Predictions of a model fitted to DFT for known or invented materials (not simulated directly)

When Xe(100) deposited on Ba$_3$V$_2$O$_8$(01$\bar{1}$2) is calculated with ML-r2SCAN+rVV10 with HSE06 band edges, the valence band step from the substrate to the film is -1.16 eV.

When RbTbS$_2$(10$\bar{1}$4) deposited on MgBi(010) [Pbca] is calculated with ML-r2SCAN+rVV10 with HSE06 band edges (remark: 4f levels left out), the valence band step from the substrate to the film is -2.11 eV.

We ran ML-r2SCAN+rVV10 with HSE06 band edges on InP(110) deposited on BaSnO$_3$(100) and found that its valence band step from the substrate to the film is 1.96 eV.

When Ag$_2$ZnSnS$_4$(001) deposited on orthorhombic BaTiO$_3$(100), fit 2 is calculated with ML-r2SCAN+rVV10 with HSE06 band edges, the valence band step from the substrate to the film is 1.79 eV.

We ran ML-r2SCAN+rVV10 with HSE06 band edges on Cs$_2$ZrCl$_6$(100) deposited on InPO$_4$(011) and found that its valence band step from the substrate to the film is 1.21 eV.

We ran ML-r2SCAN+rVV10 with HSE06 band edges on NaLuS$_2$(0001) deposited on GaSb(100) and found that its valence band step from the substrate to the film is -1.67 eV.

We ran ML-r2SCAN+rVV10 with HSE06 band edges on BP(110) deposited on BiOF(001) and found that its valence band step from the substrate to the film is 3.15 eV.

We ran ML-r2SCAN+rVV10 with HSE06 band edges on AlN(10$\bar{1}$0) deposited on ScNiSb(110) and found that its valence band step from the substrate to the film is -3.01 eV.

We ran ML-r2SCAN+rVV10 with HSE06 band edges on KCl(100) deposited on TaON(111), fit 2 and found that its valence band step from the substrate to the film is -0.98 eV.

When Ca$_3$BiN(100) deposited on hexagonal BN(0001), fit 2 is calculated with ML-r2SCAN+rVV10 with HSE06 band edges, the valence band step from the substrate to the film is 4.43 eV.

We ran ML-r2SCAN+rVV10 with HSE06 band edges on BaSnO₃ (110) covered by K₂PtCl₆ (110) and found that its valence band step from the substrate to the film is -0.50 eV.

We ran ML-r2SCAN+rVV10 with HSE06 band edges on BaSb$_2$O$_6$(11$\bar{2}$0) deposited on SnSe$_2$(0001) and found that its valence band step from the substrate to the film is -2.01 eV.

When hexagonal CuAlO$_2$(10$\bar{1}$0) deposited on hexagonal MoS$_2$(0001) is calculated with ML-r2SCAN+rVV10 with HSE06 band edges, the valence band step from the substrate to the film is -0.47 eV.

We ran ML-r2SCAN+rVV10 with HSE06 band edges on ZnAl$_2$S$_4$(111) deposited on MgSe(100) and found that its valence band step from the substrate to the film is -0.48 eV.

We ran ML-r2SCAN+rVV10 with HSE06 band edges on BeP$_2$(110) deposited on cubic CsPbBr$_3$(110) and found that its valence band step from the substrate to the film is -0.23 eV.

We ran ML-r2SCAN+rVV10 with HSE06 band edges on C2/c LuNbO4(110) on P-3m1 SrMg2N2(0001) and found that its valence band step from the substrate to the film is -2.75 eV.

We ran ML-r2SCAN+rVV10 with HSE06 band edges on AlF$_3$(10$\bar{1}$4) deposited on MgBe$_2$N$_2$(0001), fit 2 and found that its valence band step from the substrate to the film is -6.11 eV.

When Fm-3m MgO(100) on Pmc21 InGaN2(010) [wurtzite (10-10)] is calculated with ML-r2SCAN+rVV10 with HSE06 band edges, the valence band step from the substrate to the film is -1.50 eV.

We ran ML-r2SCAN+rVV10 with HSE06 band edges on GaP(110) deposited on CaZrO$_3$(010), fit 3 and found that its valence band step from the substrate to the film is 2.76 eV.

When Ca$_2$PI(10$\bar{1}$4) deposited on SiC(110) [F$\bar{4}$3m] is calculated with ML-r2SCAN+rVV10 with HSE06 band edges, the valence band step from the substrate to the film is 0.46 eV.

We ran ML-r2SCAN+rVV10 with HSE06 band edges on P-62m CaAgP(10-10) on I4/mcm Ba3TiS5(001) and found that its valence band step from the substrate to the film is 1.59 eV.

When cubic CuI(110) deposited on NdGaO$_3$(001) is calculated with ML-r2SCAN+rVV10 with HSE06 band edges (remark: 4f levels left out), the valence band step from the substrate to the film is 2.77 eV.

When monoclinic HfZrO$_4$(001) [ferroelectric hafnia (100)] deposited on KCl(100) is calculated with ML-r2SCAN+rVV10 with HSE06 band edges, the valence band step from the substrate to the film is 0.06 eV.

We ran ML-r2SCAN+rVV10 with HSE06 band edges on ZnSnSb$_2$(110) deposited on Si(100), fit 3 and found that its valence band step from the substrate to the film is 0.44 eV.

When SiC(110) [F$\bar{4}$3m] deposited on B(01$\bar{1}$2) is calculated with ML-r2SCAN+rVV10 with HSE06 band edges, the valence band step from the substrate to the film is -1.29 eV.

When LiRhO$_2$(10$\bar{1}$4) deposited on GeOPb(001) [P4/nmm] is calculated with ML-r2SCAN+rVV10 with HSE06 band edges, the valence band step from the substrate to the film is -0.88 eV.

We ran ML-r2SCAN+rVV10 with HSE06 band edges on Te(10$\bar{1}$0) deposited on LaGaO$_3$(110) and found that its valence band step from the substrate to the film is 2.85 eV.

We ran ML-r2SCAN+rVV10 with HSE06 band edges on MgGeP$_2$(001) deposited on CoF$_2$(100), fit 2 and found that its valence band step from the substrate to the film is 1.85 eV.

We ran ML-r2SCAN+rVV10 with HSE06 band edges on hexagonal GaN(11$\bar{2}$0) deposited on Cu$_3$VS$_4$(110), fit 2 and found that its valence band step from the substrate to the film is -0.86 eV.

When Pnma LaYO3(110) on P6/mmm Li3N(10-10) is calculated with ML-r2SCAN+rVV10 with HSE06 band edges, the valence band step from the substrate to the film is -2.27 eV.

We ran ML-r2SCAN+rVV10 with HSE06 band edges on Pnma SrSnO3(010) on F-43m ScNiBi(110) and found that its valence band step from the substrate to the film is -3.70 eV.

We ran ML-r2SCAN+rVV10 with HSE06 band edges on P2/c NiWO4(010) on Fm-3m Li2S(111) and found that its valence band step from the substrate to the film is -1.57 eV.